In place of calculations or measurements, all entries below give a machine-learned model's estimate of what the named method would yield. Some random noise has been added.

At the ML-predicted DFT (r2SCAN) level, the film-substrate work of separation (including relaxation, with the impurity remaining on the surface where it is more stable) for the Bi (0001)/NiSi (011) (MnP type) boundary decorated with 12.9 oxygen atoms per square nanometre (remark: not checked against measurements) is about 0.0 J/m2.
What does ML-predicted hybrid DFT (HSE06) give for the interstitial trapping energy (energy before capture minus energy after, neutral charge states throughout) of the Au_i defect attached to the vacancy-centred Sb2V cluster in diamond-cubic Ge? 3.1 eV.
Going by ML-predicted hybrid DFT (HSE06), the pair binding energy (positive = bound) for neutral pair from neutral constituents for As on O's site next to Au on Sn's site in rutile SnO2 (P42/mnm) should be 1.8 eV.
[ML-predicted hybrid DFT (HSE06)] The binding energy (neutral pair from neutral constituents, positive if bound) for Mn on Ge's site next to Y on Si's site in zinc-blende SiGe (F-43m, an ordered alloy) is about 2.11 eV.
What does ML-predicted DFT (r2SCAN) give for the relaxed work of separation of CuPd (110) in contact with WO3 (010) (monoclinic tungsten trioxide type) across an interface containing a sheet density of 1.1e15 carbon atoms per cm² (remark: not checked against measurements)? about 0.60 J/m2.
The short answer is that the ML-predicted r²SCAN+rVV10 relaxed separation energy per unit area for Mo (110) in contact with TiN (110) (rock salt type) across an interface containing 6.6 atoms of aluminum per square nanometre (remark: this method has passed no lab check, and failed one on pairs that react) is 3.5 J/m2.
The ML-predicted r²SCAN+rVV10 functional places the interfacial work of separation for the Au (111)/SnO2 (110) (rutile type) stack with nitrogen at a coverage of 0.25 ML between the layers (remark: this method failed a lab check: a work of adhesion's change between two substrates) at 0.6 J/m2.
ML-predicted hybrid DFT (HSE06) binding energy (positive if they attract) (between neutral defects) for La on Ge's site next to Sb on Ge's site in diamond-cubic Ge (Fd-3m): about 1.8 eV.
Density functional theory with ML-predicted DFT (r2SCAN) puts the energy of segregation (dopant at the optimal interface site minus dopant in the semiconductor) for an interface between Ti and Si (100) containing one antimony atom in place of a host Si atom (remark: an idealized interface) at -1.1 eV.
The ML-predicted DFT (r2SCAN) result for the relaxed separation energy per unit area of Bi (0001)/PtSi (111) (MnP type) with hydrogen at 2.29 monolayer coverage between film and substrate (remark: not checked against measurements) is 0.2 J/m2.
Note on a Pd_i-Sr_La pair in A-La2O3: pair binding energy (neutral defects, > 0 is attractive) with ML-predicted hybrid DFT (HSE06) is about 4.2 eV.
The ML-predicted DFT (r2SCAN) number for the best-site segregation energy (interface minus semiconductor interior) of an interstitial tantalum atom at the interface of Si (110) with an overlayer of Cd (remark: an idealized interface) is -1.29 eV.
Property: total vacancy-dopant binding energy; system: a complex of one vacancy and three Se and one Ga on adjoining lattice sites in diamond-cubic Ge (remark: all defects neutral); ML-predicted hybrid DFT (HSE06) value: 6.8 eV.
For the E$_{bind}$ (neutral defects, isolated defects minus complex) of interstitial H next to interstitial Ru in zinc-blende SiGe (F-43m, an ordered alloy), ML-predicted hybrid DFT (HSE06) yields 1.5 eV.
ML-predicted DFT (r2SCAN) puts the dopant segregation energy for aluminum at an interstitial site where Re (hcp) meets Si (111) (remark: an idealized interface) at -1.0 eV.
Here the dopant segregation energy (best interface site relative to the semiconductor interior, negative if the interface is preferred) for an interstitial chromium atom placed at the PdIn (CsCl type)-on-SiGe (100) interface (remark: an idealized interface) is given by ML-predicted DFT (r2SCAN) as -0.8 eV.
ML-predicted r²SCAN+rVV10 relaxed film-substrate work of separation for the TiN (001)/TaSi2 (10-11) (C40 type) boundary decorated with oxygen at a coverage of 0.19 ML (remark: this method has passed no lab check, and failed one on pairs that react): 1.41 J/m2.
Here the binding energy (positive if they attract) (between neutral defects) for the S-Ta pair (S_Ge–Ta_Si) in zinc-blende GeSi (atomically ordered alloy) is given by ML-predicted hybrid DFT (HSE06) as about 1.59 eV.
